Machine-learning estimates, not calculations

h-BN (P63/mmc), Ga on B's site next to Ga on B's site by ML-HSE06 => fixed-charge binding energy (q = -1) 0.15 eV